Hf3Ge2As4 (012) surface (Pnma, No. 62) / ML-r2SCAN+rVV10 / work function: 4.46 eV
Tm2InSi2 (101) surface (P4/mbm, No. 127) / ML-DFT (r2SCAN) / work function: 3.73 eV
AgAsSe (103) surface (Pnma, No. 62) / ML-DFT (r2SCAN) / work function: 5.14 eV
LiYRh4Sn2 (11-20) surface (R-3m, No. 166) / ML-DFT (r2SCAN) / work function: 3.97 eV